Calculated results with some random noise added

crystal	space group	case	theory	remark	result
silicon	-	Au replacing a Si atom paired with substitutional S on the Si sublattice	approximate HSE06	-	binding energy of the complex formed via Au_Si(-1) + S_Si(0) → Au_Si–S_Si(-1) 1.96 eV
h-BN	-	Si_B substitution	approximate HSE06	-	0/-1 charge-state transition energy above the VBM 4.49 eV
β-Ga2O3	-	C on O's site next to interstitial Li	approximate HSE06	-	reaction energy gain for C_O(0) + Li_i(+1) → C_O–Li_i(+1) 0.6 eV
wurtzite GaN	-	nearest-neighbour pair of an empty Ga lattice site and the As-on-N substitution	approximate HSE06	As_N–v_Ga can rearrange into a lower defect	fixed-charge binding energy for As_N(0) + v_Ga(-3) → As_N–v_Ga(-3) 1.97 eV
Hf0.5Zr0.5O2 in hafnia's polar orthorhombic form, with Hf and Zr in alternate (001) planes	-	N_O-Sc_Hf pair	approximate HSE06	-	pair binding energy (N_O(-1) + Sc_Hf(-1) → N_O–Sc_Hf(-2)) -0.28 eV
CuAu-I ordered InGaAs2	-	As vacancy directly beside a single S atom replacing As, an ordered alloy	approximate HSE06	-	binding energy for S_As(+1) + v_As(+1) + 2 e⁻ → S_As–v_As(0) 0.14 eV
zinc-blende InP	-	oxygen at a phosphorus site beside substitutional beryllium on the indium sublattice	approximate HSE06	-	ε(+2/0) − E_V 0.8 eV
TiO2	P42/mnm	Al migration by the interstitial mechanism, rutile, charge +3	approximate r2SCAN	-	migration energy (along [0 0 1]) 0.48 eV
quartz-type GeO2	-	P substituting for Ge paired with a Ge vacancy	approximate HSE06	the host may rearrange around P_Ge–v_Ge(+1); P_Ge–v_Ge can rearrange into a lower defect; v_Ge can rearrange into a lower defect	binding energy (positive if they attract) (P_Ge(+1) + v_Ge(0) → P_Ge–v_Ge(+1)) 1.12 eV
cubic BAs	F-43m	one As atom in place of a host B atom immediately neighbouring C substituting for As	approximate HSE06	As_B–C_As(+1) can rearrange into a lower defect; As_B–C_As(0) can rearrange into a lower defect; As_B–C_As can rearrange into a lower defect	ε(+1/0) − E_V 0.88 eV
hcp Ru	-	Ga_Ru–V_Ru pair	approximate r2SCAN	-	rate-limiting migration barrier (in all three dimensions) 2.29 eV
bixbyite In2O3	-	interstitial H atom in the first coordination shell of an extra F atom between lattice sites	approximate HSE06	F_i can rearrange into a lower defect	complex binding energy, F_i(-1) + H_i(+1) → F_i–H_i(0) 0.94 eV
bixbyite Sc2O3	-	nearest-neighbor pair of Zr substituting for Sc and a N_O substitution	approximate HSE06	-	neutral binding energy 3.57 eV
corundum (Al2O3)	-	single C atom replacing Al adjacent to substitutional Si on the Al site	approximate HSE06	-	binding energy when E_F lies at mid-gap 0.73 eV
ZnTe	F-43m	+1 state of mobile interstitial H, zinc-blende	approximate r2SCAN	-	migration barrier (in all three dimensions) 0.43 eV
monoclinic HfO2	-	Ca_Hf-N_O complex	approximate HSE06	-	depth of the 0/-2 level below the CBM 2.95 eV
CaF2	Fm-3m	Li_i in the +1 charge state, fluorite-type	approximate r2SCAN	-	migration barrier (in all three dimensions) 1.19 eV
β-Si3N4	P63/m	Mg on Si's site next to Si on N's site	approximate HSE06	-	binding energy at E_F = the valence band's top 8.81 eV
zinc-blende ZnSe	-	Ni_int with charge +1, unpaired electrons: 1	approximate r2SCAN	The search reached its limit of time before it had tried every likely hop, so a lower path is likelier than usual	energy barrier for diffusion (excluding formation) (in all three dimensions) 0.09 eV
4H-SiC	-	complex of the C monovacancy and the Ga_Si substitutional defect at nearest-neighbour separation	approximate HSE06	-	neutral-state association energy 2.99 eV
hexagonal La2O3	P-3m1	Zr on La's site next to interstitial O	approximate HSE06	-	transition level for +1/-1 relative to the VBM 1.36 eV
monoclinic ZrO2	-	1NN complex of Si on the Zr sublattice with one N atom in place of a host O atom	approximate HSE06	-	transition level above valence band (+3/+2) 1.87 eV
diamond-cubic Ge	Fd-3m	substitutional S on the Ge site with Sb substituting for Ge as its nearest neighbour	approximate HSE06	-	E_B (neutral) 1 eV
wurtzite AlN	-	Ca occupying one Al site in the first coordination shell of one Be atom in place of a host Al atom	approximate HSE06	-	ε(-1/-2) − E_V 2.28 eV
cuprite Cu2O	-	V_Cu defect in the first coordination shell of a single Cl atom replacing O	approximate HSE06	-	0/-1 level below the conduction band minimum -0.06 eV
α-quartz SiO2	P3221	complex of a Hf_Si substitution and a vacancy on the O site	approximate HSE06	Hf_Si–v_O(+2) may not be converged	complex binding energy for total charge +2 1.57 eV
zinc-blende GaP	-	magnesium atom occupying a gallium site paired with a gallium vacancy	approximate HSE06	Mg_Ga–v_Ga(0) can rearrange into a lower defect; Mg_Ga–v_Ga can rearrange into a lower defect; v_Ga can rearrange into a lower defect	binding energy of the neutral pair 1.39 eV
hafnon, HfSiO4	-	La in place of one Hf atom paired with Y substituting for Hf	approximate HSE06	-	binding energy (positive if they attract) (between neutral defects) 0.32 eV
bixbyite Y2O3	-	nearest-neighbor pair of a missing O atom and substitutional Zr on the Y sublattice	approximate HSE06	-	binding energy associated with Zr_Y(+1) + v_O(+1) → Zr_Y–v_O(+2) -0.47 eV
W	Im-3m	Nb_W with a neighbouring V_W, bcc	approximate r2SCAN	-	migration enthalpy (in all three dimensions) 1.93 eV
wurtzite ZnO	-	Al on the Zn sublattice paired with a single Ag atom replacing Zn at nearest-neighbour distance	approximate HSE06	-	fixed-charge binding energy (q = 0) 0.39 eV
2H-WSe2	-	nearest-neighbour configuration of substitutional N on the Se site and Re occupying one W site	approximate HSE06	the donor level of Re_W is probably too deep	binding energy for all-neutral constituents 0.73 eV